Sc4PtRh (P21/m)
functional: ML-r2SCAN meta-GGA
plasma frequency: 2.13 eV

Hf7TaBi7B34 (P-3m1)
functional: ML-r2SCAN meta-GGA
plasma energy in r2SCAN: 3.54 eV

MgZrSc7Ga5Ir (P63mc)
functional: ML-r2SCAN meta-GGA
plasma frequency: 1.83 eV

Ti2Ni3Rh3 (Pmmm)
functional: ML-r2SCAN meta-GGA
plasma frequency: 4.16 eV